Output of a DFT surrogate for possibly hypothetical materials:

formula; space group; functional; result
CsIO3; R3m; ML-DFT-HSE06; predicted lowest direct energy gap with spin–orbit effects 4.1 eV
Pd3Ga5 intermetallic; Cmcm; ML-DFT-r2SCAN; lowest plasmon energy ħω_pl 15 eV
Sc4Pt2AgGa intermetallic; R-3m; ML-DFT-r2SCAN; unscreened plasma energy (minimum over polarisation directions) 4.1 eV
CoIrCrGa intermetallic; I-4m2; ML-DFT-r2SCAN; transport spin polarization 16 %